Estimated by a model fitted to DFT

Fm-3m TaN(100) on I4/mmm Gd2BiO2(001); ML-estimated r²SCAN+rVV10; work per unit area to separate the interface into two free surfaces: 1.84 J/m^2
Fm-3m NaCl(110)/P21/m PbTi3O7(100) interface; ML-estimated r²SCAN+rVV10; work per unit area to separate the interface into two free surfaces: 0.71 J/m^2
Fm-3m NaCl(110) on P3121 Se(10-10); ML-estimated r²SCAN+rVV10; work per unit area to separate the interface into two free surfaces: 0.2 J/m^2
P-3m1 HfTe2(0001)/Pbcn MgTe2O5(001) interface; ML-estimated r²SCAN+rVV10 (remark: this method failed a lab check: work of separation); work per unit area to separate the interface into two free surfaces: 0.24 J/m^2